A fitted model's guesses for possibly hypothetical materials (not simulated directly)

With ML-r²SCAN+rVV10, we obtain for the cubic LuS(100)/hexagonal MoSe2(0001) interface an interface dipole of -1.9 eV.
Calculations on InNb3(PO4)6 [R3] with ML-r2SCAN yield a (k_t²)_max of 0.2 %.
Calculations on Mg3Rh4Sn [R-3m] with ML-r2SCAN yield a volume-normalized absorption cross section of a small nanosphere in water (700–1350 nm) of 6.8 μm²/μm³.
Calculations on Hf3Cu2YN [Fd-3m] with ML-PBEsol yield a N(EF) of 0.8 per eV per atom.
Calculations on Y2VO4(NbO4) [I-4m2] with ML-r2SCAN yield an energy of the next conduction band above the lowest one of 0.4 eV.
Calculations on Sc3RuZn2 [P4/mmm] with ML-r2SCAN yield an elastic stiffness C11 of 171 GPa.
With ML-r²SCAN shifted to the HSE06 gap, we obtain for Lu3Zr3Cu4O15 [P2/m] a birefringence at 589 nm of 0.8.
With ML-r2SCAN, we obtain for NbVSiPt [Pmmm] a predicted electronic band gap Eg with SOC included of 0.0 eV.
With ML-r²SCAN+rVV10 shifted to the HSE06 gap, we obtain for Rb6FeC2O7 [P-1] a birefringence at 589 nm of 0.07.
Calculations on Mg4Zn2Ga5 [P2/m] with ML-r2SCAN yield a volume-normalized absorption cross section of a small nanosphere in water (700–1350 nm) of 1.3 μm²/μm³.
With ML-r²SCAN + SOC, we obtain for SrAlSb2 [C2/c] a valence-band spin-splitting strength αv of 0.000 eV Å.
With ML-r2SCAN, we obtain for MgNi2In2 [C2/m] a transverse contraction ratio of 0.31.